A fitted model's guesses for materials that may not exist (not calculations):

Compound & Theory & Remark & Energy of formation ΔE$_{f}$ [eV per atom] \\
\hline
a-(TiO$_{2}$)$_{0.55}$(SiO$_{2}$)$_{0.45}$ & ML-r2SCAN+rVV10 & a learned potential made the glass & -3.1 \\
amorphous Si81Al7Zr6B6 oxide & ML-r2SCAN+rVV10 & a learned potential made the glass & -3.0 \\
amorphous Zr51Al42Hf7 oxide & ML-r2SCAN+rVV10 & a learned potential made the glass & -3.5 \\
a-(ZnO)$_{0.44}$(GeO$_{2}$)$_{0.3}$(WO$_{3}$)$_{0.26}$ & ML-r2SCAN+rVV10 & a learned potential made the glass & -1.9 \\
amorphous Si73Ca27 & ML-DFT (r2SCAN) & a learned potential made the glass & -0.1 \\
amorphous 51.9HfO$_2$–40SrO–8.1Ta$_2$O$_5$ (mol%) & ML-r2SCAN+rVV10 & a learned potential made the glass & -3.5 \\
amorphous Ni40Co26Nb17Ta17 & ML-DFT (r2SCAN) & a learned potential made the glass & 0.0 \\
W$_{67}$Zr$_{33}$ metallic glass & ML-DFT (r2SCAN) & a learned potential made the glass & 0.3 \\
a-Si$_{0.69}$La$_{0.26}$Zn$_{0.05}$O$_{0.929}$N$_{0.594}$ & ML-r2SCAN+rVV10 & a learned potential made the glass & -2.4 \\
amorphous Si77Al23 oxynitride with 12% N & ML-r2SCAN+rVV10 & a learned potential made the glass & -2.7 \\
a-Te$_{63}$S$_{37}$ & ML-r2SCAN+rVV10 & a learned potential made the glass & 0.1 \\
a-Si$_{0.62}$La$_{0.28}$Zr$_{0.1}$O$_{1.029}$N$_{0.554}$ & ML-r2SCAN+rVV10 & a learned potential made the glass & -2.6 \\
a-Si$_{10}$C$_{20}$N$_{14}$H$_{56}$ (at.%, mass density 2.080 g cm⁻³) & ML-r2SCAN+rVV10 & a learned potential made the glass & -0.3 \\
a-Te$_{16}$Se$_{84}$ & ML-r2SCAN+rVV10 & a learned potential made the glass & 0.1 \\
a-(Al$_{2}$O$_{3}$)$_{0.266}$(SiO$_{2}$)$_{0.481}$(ZrO$_{2}$)$_{0.253}$ & ML-r2SCAN+rVV10 & a learned potential made the glass & -3.2 \\
amorphous Si86B9Al5 oxynitride with 33% N & ML-r2SCAN+rVV10 & a learned potential made the glass & -2.2 \\